## monoclinic CuPd5Se8 in C2/m
ML-HSE06 results
predicted bandgap: 0.0 eV